ML-r2SCAN+rVV10 predicts that Ge6As18P6Se70 glass (remark: a learned potential made the glass) has a formation energy relative to the pure elements of -0.03 eV/atom. ML-r2SCAN+rVV10 gives As2 Cs2 Zr1 [No. 72] (at 300 K) a kL (no isotope scattering) of 0.91 W/(m·K). ML-DFT-HSE06 predicts that Ge1 Se3 Sn1 [No. 72] has a predicted band gap Eg of 0.51 eV. ML-r2SCAN+rVV10 predicts that 44.4Nb2O5·40ZrO2·11.9TiO2·3.7Ga2O3 glass (remark: a learned potential made the glass) has a tensile modulus of 89 GPa.